Estimates, from a fitted model

# ML-estimated volume per atom [Å³]; ML-estimated bulk modulus [GPa]; ML-estimated Debye temperature [K]
RbY0.9In0.1O2 = 16.95 87 388
Tm11P3O24 = 12.45 162 430
LaAsPO = 19.90 73 301
SrH6Cl2O11 = 10.72 29.2 317
Tl3Na2ON = 21.0 27.8 154
Mn5Te4Br2O12 = 16.49 48.3 262
K2RbAlF6 (R-3m) = 16.09 38.3 333
NaSnAsS5 (Pbam) = 24.2 21.8 222